Machine-learning estimates, not calculations

With surrogate r2SCAN+rVV10, we obtain for hexagonal WC (101̄0) on a cubic CaS (100) substrate (remark: this method failed a lab check: work of separation) a work of separation of 0.65 J m-2.
With surrogate r2SCAN+rVV10, we obtain for hexagonal Ta₂GaC (0001) on an orthorhombic InGaN₂ (010) [wurtzite (10-10)] substrate (remark: this method failed a lab check: work of separation) a work of separation of 3.3 J m-2.
With surrogate r2SCAN+rVV10, we obtain for orthorhombic K₂PtS₂ (011) on a rock-salt LiH (100) substrate a work of separation of 0.33 J m-2.
Calculations on Pmmn RuB2(110) on Im-3m Ta(100) with surrogate r2SCAN+rVV10 yield a work of separation of 4.94 J m-2.
With surrogate r2SCAN+rVV10, we obtain for tetragonal BaNb₇O₉ (001) on a chalcopyrite CuInTe₂ (110) substrate (remark: this method failed a lab check: work of separation) a work of separation of 0.68 J m-2.
Calculations on β-Ta₂N (101̄0) on a fcc Cu (111) substrate with surrogate r2SCAN+rVV10 yield a work of separation of 3.34 J m-2.
Calculations on cubic TmAu (100) on a TiO₂ (101) (I4₁/amd) substrate with surrogate r2SCAN+rVV10 (remark: this method failed a lab check: work of separation) yield a work of separation of 2.54 J m-2.
With surrogate r2SCAN+rVV10, we obtain for hexagonal Ti (101̄1) on a monoclinic TaAs₂ (201̄) substrate a work of separation of 4.56 J m-2.
Calculations on TiN (001) on a Si-terminated La₂SiO₅ (010) substrate with surrogate r2SCAN+rVV10 (remark: this method failed a lab check: a work of adhesion's change between two substrates) yield a work of separation of 1.09 J m-2.
Calculations on Fm-3m Rh2P(111) on P63/mmc Zr2InN(10-10) with surrogate r2SCAN+rVV10 yield a work of separation of 2.24 J m-2.
Calculations on tetragonal K₂PdCl₄ (100) on a rhombohedral KLaTe₂ (0001) substrate with surrogate r2SCAN+rVV10 yield a work of separation of 0.61 J m-2.
Calculations on P6/mmm LaCu2(10-11) on P4/mmm MnPd(001) with surrogate r2SCAN+rVV10 yield a work of separation of 2.66 J m-2.